# Approximate values from a learned model for materials that may not exist (not simulated directly)

Formula  Space group  Functional  Remark  Highest optical phonon frequency at Γ [cm-1]
PtAu₇ intermetallic  Fm-3m  ML-DFT-r2SCAN  without LO-TO splitting  162
Ag₂HgSiSe₃S  Cm  ML-DFT-r2SCAN  without LO-TO splitting  488
Sr₉Tl₆InSBr₂₅  P1  ML-DFT-HSE06  without LO-TO splitting  222
CsRbHf4I9Br9  P2/c  ML-r²SCAN+rVV10  without LO-TO splitting  229
HgBe₄Se₅ (mercury beryllium selenide)  R3m  ML-r²SCAN+rVV10  without LO-TO splitting  591
NbWReS₆ (niobium tungsten rhenium sulfide)  P2₁/m  ML-DFT-r2SCAN  without LO-TO splitting  455
AcTmO₃ (actinium thulium oxide)  Pnma  ML-DFT-r2SCAN  without LO-TO splitting  639
Li3OBr  Pm-3m  ML-DFT-r2SCAN  without LO-TO splitting  457
Ba₆Sr₉Te₂As₃  P4₁2₁2  ML-DFT-r2SCAN  without LO-TO splitting  154
Si₅O(PO₄)₆  R-3  ML-r²SCAN+rVV10  without LO-TO splitting  1307
CdInScS₄ (cadmium indium scandium sulfide)  I-4  ML-r²SCANh  without LO-TO splitting  367
CaGa4NiTeO8  P21/m  ML-DFT-r2SCAN  without LO-TO splitting  719
Fe2CrTi2O8  Pc  ML-r²SCAN+U  without LO-TO splitting  742
Sm2TeO6  P321  ML-r²SCANh  without LO-TO splitting  757
Sr₂Ge₃O₈  C2/m  ML-DFT-r2SCAN  without LO-TO splitting  725
ScAgTeS  R-3m  ML-r²SCAN+rVV10  without LO-TO splitting  315